ML-r²SCAN gives HfSi2 on ZnO(0001) an interface energy of -3.14 J/m^2.